Learned estimates of DFT results (not calculations).

triclinic BaSc2Ag2TeS4 (space group P-1) was studied in ML-r²SCAN, where its static εr equals 20.8.
PdAs2 on AlGaN2(000-1) was studied in ML-r2SCAN with HSE06 band edges (remark: this method failed a lab check), where its n-type SBH equals 2.85 eV.
Within ML-HSE06 + SOC, GaAs0.5625P0.4375/Zn0.6875Cd0.3125S on Al0.375Ga0.625P(001) (remark: this method failed a lab check) is found to have a band offset VBM(GaAs0.5625P0.4375) − VBM(Zn0.6875Cd0.3125S) of 1.37 eV.
The (210) surface plane of orthorhombic Cu2Ge (space group Pnma) was studied in ML-r²SCAN, where its E_ads(N) from r2SCAN equals 0.99 eV.
Within ML-r2SCAN+D3, a-Ge5As17Se78 (at.%) (remark: a learned potential made the glass) is found to have an energy of formation per atom of 0.00 eV/atom.
Within ML-r2SCAN+rVV10 with HSE06 band edges, Ca-terminated CaZrO3 (010) (orthorhombic perovskite type) covered by Tl (0001) is found to have an n-type SBH of 2.17 eV.
Within ML-r²SCAN, monoclinic YHfMg2AlPt3 (space group Pm) is found to have an enthalpy of formation of -1.03 eV/atom.
A V_O center in rhombohedral SrZr4(AsO4)6 (space group R-3) was studied in ML-r2SCAN with HSE06 band edges (remark: further charges may be stable), where its charge-state transition level (0/-1) referenced to the VBM equals 4.84 eV.